Q: What does ML-r²SCAN+rVV10 give for the (010) TlAgUS$_3$ surface (Cmcm, orthorhombic)?
A: The surface energy is 0.38 J/m².

Task: estimate the ML-r2SCAN result for the (100) K$_2$UTeO$_7$ surface (P2$_1$/c, monoclinic).
Answer: surface energy 0.46 J/m²

Q: What does ML-r2SCAN give for the (20-21) surface of V4P3N (P63/mmc)?
A: The surface energy is 1.87 J/m².

Q: What does ML-r2SCAN give for the (011) LiCaN surface (Pnma, orthorhombic)?
A: The surface energy is 0.90 J/m².